Learned estimates of DFT results (not calculations):

ML-r2SCAN+rVV10 with HSE06 band edges predicts that In on the Sn site in tetragonal Sn$_2$ZnMgAs$_4$ (I-4, #82) (remark: further charges may be stable) has a transition level above valence band (0/-1) of 0.00 eV.
ML-r2SCAN with HSE06 band edges predicts that Cl on the O site in orthorhombic Si$_2$ON$_2$ (Cmc2$_1$, #36) (remark: further charges may be stable) has a transition level above valence band (0/-1) of 4.32 eV.
ML-HSE06 gives Sb on the Se site in triclinic LiGeSe$_2$ (P-1, #2) (remark: further charges may be stable) a transition level above valence band (0/-1) of 1.11 eV.
ML-HSE06 gives Al on the Si site in tetragonal SnZn$_2$SiP$_4$ (I-4, #82) (remark: further charges may be stable) a transition level above valence band (0/-1) of 0.04 eV.
ML-HSE06 predicts that Te on Sc's site in Sc2TeO6 (P42/mnm) (remark: further charges may be stable) has a transition level above valence band (0/-1) of 3.65 eV.
ML-DD-RSH-CAM predicts that Ni on the Cu site in orthorhombic Cu$_3$LiO$_2$ (Ibam, #72) (remark: further charges may be stable) has a transition level above valence band (0/-1) of 2.96 eV.
ML-HSE06 gives W on the Sb site in orthorhombic MgSr$_2$SbAs (Cmc2$_1$, #36) (remark: further charges may be stable) a transition level above valence band (0/-1) of 0.92 eV.
ML-DD-RSH-CAM gives Li on the Cd site in CsNiCl3-type CdCsBr$_3$ (remark: further charges may be stable) a transition level above valence band (0/-1) of 1.52 eV.